Values estimated by a neural network for possibly hypothetical materials

## bilayer ZnSeO3(H2O)
ML-r²SCAN+rVV10 results
remark: this method failed a lab check
interfacial work of separation: 0.267 J/m^2